Learned estimates of DFT results for known or invented materials:

[an ML model of the study of a defect (r2SCAN+rVV10, against HSE06's band edges)] ordered GeSe0.5S0.5 in Pmc21, orthorhombic, N at the Ge position (remark: further charges may be stable): formation energy of the defect with the Fermi level at mid-gap, under growth conditions that favour it = 2.55 eV
[an ML model of the study of a defect (r2SCAN, against HSE06's band edges, with one trapped carrier's self-interaction removed)] TiSn3O8 in P21/c, monoclinic, H at an interstitial site (remark: further charges may be stable): formation energy of the defect with the Fermi level at mid-gap, under growth conditions that favour it = -0.35 eV
[ML-r2SCAN with HSE06 band edges] NbRuSb in F-43m, cubic, Si at the Sb position, in the growth that favours it most (remark: further charges may be stable): defect formation energy with EF halfway between the VBM and CBM = 0.91 eV
[ML-r2SCAN with HSE06 band edges] Sc3TaO7 in C2221, orthorhombic, interstitial O, in the growth that favours it most (remark: further charges may be stable): defect formation energy with EF halfway between the VBM and CBM = 0.61 eV
[ML-r2SCAN with HSE06 band edges] GeS2 in I-42d, tetragonal, Tc at an interstitial site, in the growth that favours it most (remark: further charges may be stable): defect formation energy with EF halfway between the VBM and CBM = 2.51 eV
[ML-r2SCAN with HSE06 band edges] PmScSiO5 in Pbca, O vacancy, in the growth that favours it most (remark: further charges may be stable): defect formation energy with EF halfway between the VBM and CBM = -0.06 eV
[ML-r2SCAN with HSE06 band edges] AgHg2BS4 in Pmn21, orthorhombic, Li at the Hg position, in the growth that favours it most (remark: further charges may be stable): defect formation energy with EF halfway between the VBM and CBM = 0.12 eV
[ML-r2SCAN+rVV10 with HSE06 band edges] Tl2Te3 in Cmc21, orthorhombic, S at the Te position, in the growth that favours it most (remark: further charges may be stable): defect formation energy with EF halfway between the VBM and CBM = 0.12 eV
[ML-r2SCAN with HSE06 band edges] GaAl2As3 in Cc, monoclinic, Sn at the Ga position, in the growth that favours it most (remark: further charges may be stable): defect formation energy with EF halfway between the VBM and CBM = 0.36 eV
[an ML model of the study of a defect (r2SCAN, against HSE06's band edges)] Cu2Al2TeS3 in C2, interstitial Cd (remark: further charges may be stable): formation energy of the defect with the Fermi level at mid-gap, under growth conditions that favour it = 3.07 eV
[an ML model of the study of a defect (r2SCAN, against HSE06's band edges)] BaSn3O4 in P-62c, hexagonal, In at an interstitial site (remark: further charges may be stable): formation energy of the defect with the Fermi level at mid-gap, under growth conditions that favour it = 2.66 eV
[ML-r2SCAN+rVV10 with HSE06 band edges] AlSb in P63mc, Pt on Al's site, in the growth that favours it most (remark: further charges may be stable): defect formation energy with EF halfway between the VBM and CBM = 2.74 eV
[ML-r2SCAN with HSE06 band edges] andalusite (Al2SiO5), interstitial Al, in the growth that favours it most (remark: further charges may be stable): defect formation energy with EF halfway between the VBM and CBM = 2.43 eV
[an ML model of the study of a defect (r2SCAN, against HSE06's band edges)] LaYAl2O6 in Pmn21, interstitial Cu (remark: further charges may be stable): formation energy of the defect with the Fermi level at mid-gap, under growth conditions that favour it = 5.83 eV
[an ML model of the study of a defect (r2SCAN+rVV10, against HSE06's band edges)] Sb4Se3S3 in Pmc21, In on Sb's site (remark: further charges may be stable): formation energy of the defect with the Fermi level at mid-gap, under growth conditions that favour it = 0.50 eV
[an ML model of the study of a defect (r2SCAN, against HSE06's band edges)] Ba2ZnO3 in C2/c, monoclinic, H at an interstitial site (remark: further charges may be stable): formation energy of the defect with the Fermi level at mid-gap, under growth conditions that favour it = 0.88 eV
[ML-r2SCAN+rVV10 with HSE06 band edges] CdGaAsSe in P3m1, trigonal, missing Se atom, in the growth that favours it most (remark: further charges may be stable): defect formation energy with EF halfway between the VBM and CBM = 0.99 eV
[an ML model of the study of a defect (r2SCAN, against HSE06's band edges, with one trapped carrier's self-interaction removed)] DyAgS2 in R-3m, P on S's site (remark: further charges may be stable): formation energy of the defect with the Fermi level at mid-gap, under growth conditions that favour it = 2.42 eV
[ML-r2SCAN+rVV10 with HSE06 band edges] β-ThCl4, La at the Th position, in the growth that favours it most (remark: further charges may be stable): defect formation energy with EF halfway between the VBM and CBM = 0.08 eV
[ML-r2SCAN with HSE06 band edges] CaPtMoO6 in P312, Pt vacancy, in the growth that favours it most (remark: further charges may be stable): defect formation energy with EF halfway between the VBM and CBM = 4.89 eV
[ML-r2SCAN with HSE06 band edges] CaSiSb2 in Pna21, orthorhombic, missing Ca atom, in the growth that favours it most (remark: further charges may be stable): defect formation energy with EF halfway between the VBM and CBM = 0.71 eV
[ML-r2SCAN with HSE06 band edges] CaMoO4 in I41/a, tetragonal, N at the O position, in the growth that favours it most (remark: further charges may be stable): defect formation energy with EF halfway between the VBM and CBM = 2.59 eV
[ML-r2SCAN with HSE06 band edges] YZnFeSnAs4 in Cmcm, As on Sn's site, in the growth that favours it most (remark: further charges may be stable): defect formation energy with EF halfway between the VBM and CBM = 0.77 eV
[ML-r2SCAN with HSE06 band edges] LaTaO4 in P21/c, monoclinic, Mg at the La position, in the growth that favours it most (remark: further charges may be stable): defect formation energy with EF halfway between the VBM and CBM = 1.15 eV
[ML-r2SCAN with HSE06 band edges] Mg4Zn2As2Te3 in R-3m, rhombohedral, Zn on the Te site, in the growth that favours it most (remark: further charges may be stable): defect formation energy with EF halfway between the VBM and CBM = 2.11 eV
[an ML model of the study of a defect (r2SCAN+rVV10, against HSE06's band edges)] FrRbSrCaSb2 in Pnma, orthorhombic, H at an interstitial site (remark: further charges may be stable): formation energy of the defect with the Fermi level at mid-gap, under growth conditions that favour it = 1.12 eV
[ML-r2SCAN with HSE06 band edges] CaMgGe in Pnma, orthorhombic, Al at the Ge position, in the growth that favours it most (remark: further charges may be stable): defect formation energy with EF halfway between the VBM and CBM = 0.44 eV
[an ML model of the study of a defect (r2SCAN, against HSE06's band edges)] PdSi32As32 in R3m, interstitial H (remark: further charges may be stable): formation energy of the defect with the Fermi level at mid-gap, under growth conditions that favour it = 1.14 eV
[ML-r2SCAN with HSE06 band edges] Cu3TaS4 in Pmn21, orthorhombic, missing Cu atom, in the growth that favours it most (remark: further charges may be stable): defect formation energy with EF halfway between the VBM and CBM = -0.17 eV
[an ML model of the study of a defect (r2SCAN+rVV10, against HSE06's band edges)] Ca2MnAs2 in P42/mnm, tetragonal, vanadium at the Mn position (remark: further charges may be stable): formation energy of the defect with the Fermi level at mid-gap, under growth conditions that favour it = 0.87 eV
[ML-r2SCAN with HSE06 band edges] NiMo2O7 in P21, monoclinic, F at the O position, in the growth that favours it most (remark: further charges may be stable): defect formation energy with EF halfway between the VBM and CBM = 0.22 eV
[ML-r2SCAN with HSE06 band edges] CuZn2AlS4 in I-42m, tetragonal, Mn at the Cu position, in the growth that favours it most (remark: further charges may be stable): defect formation energy with EF halfway between the VBM and CBM = 0.32 eV